InSe (C2/m), F_{Se}
functional: ML-HSE06
remark: further charges may be stable
transition level above valence band (+1/0): 1.37 eV

amorphous Cu54Ba46 oxide
functional: ML-r²SCAN+rVV10
remark: a learned potential made the glass
Young's modulus: 45.3 GPa

Y2ZnGeO6 (Fddd), Ge on Zn's site
functional: ML-DD-RSH-CAM
remark: further charges may be stable
transition level above valence band (+1/0): 4.81 eV

Ca3Ce3YS8 (R-3m)
functional: ML-r²SCAN+rVV10
bulk modulus: 62 GPa

Cu2GeS3(010)/Ge(111)
functional: ML-r²SCAN+rVV10 with HSE06 band edges
valence offset (film less substrate): -0.58 eV

amorphous Ge15Ga14Te71
functional: an ML model of a learned potential
density: 5.32 g/cm³

NaTl2InCl6 (C2/c)
functional: ML-r²SCAN+rVV10
mean electron effective mass: 1.06 m_e

GaAs0.9375Sb0.0625/Al0.25Ga0.75As on In0.75Al0.25As(001)
functional: ML-HSE06 + SOC
remark: this method failed a lab check
electron barrier from the first layer into the second: 0.26 eV